Estimates, from a fitted model

For each compound: ML-estimated heat of formation [eV atom⁻¹]; ML-estimated average volume per atom [Å³]; ML-estimated temperature of fusion [K]; ML-estimated thermal conductivity κ [W m⁻¹ K⁻¹]; ML-estimated highest phonon frequency [cm-1]
Sr3In | -0.30 42.4 1041 0.9 123
AlBr | -0.88 26.9 698 2.4 301
NCl3 | 0.09 25.0 192 1.6 995
LiCsO | -1.59 20.0 913 1.4 552
Ce5Si3 | -0.72 26.7 1601 1.5 279
NiIr | 0.02 12.57 1958 79 209
ClNO2 | -0.10 17.05 220 2.1 1826
PrOF | -4.16 15.18 2347 4.9 439
TiI0.375Cl1.125 (Fm-3m, #225) | -1.49 23.8 1050 1.5 356
SeF4 | -1.68 15.68 250 1.3 756
I3N | 0.35 36.8 306 1.1 793
SnTi2O6 | -2.82 10.91 1929 10 816
CsH3F4 | -2.04 14.86 312 1.2 2059
EuH2SO5 | -2.03 10.74 920 3.2 2348
NdCu0.38In1.62 | -0.57 25.0 1356 12 173
TbH12F3O6 (P2/c, #13) | -1.61 8.73 511 1.3 3338
PtC | 0.29 11.67 1492 25 999
YP2 | -1.18 20.0 1713 3.5 414
CsO3 | -0.68 21.4 573 0.8 1188
Ga2Ag | -0.04 17.74 562 60 179
TiCdMo3O12 | -2.14 15.05 1222 1.8 997
BaWSe4 | -0.99 30.5 1230 1.1 313
Sr3N2 | -0.70 22.8 1527 2.4 426
ZrCu2 | -0.17 15.29 1314 22 231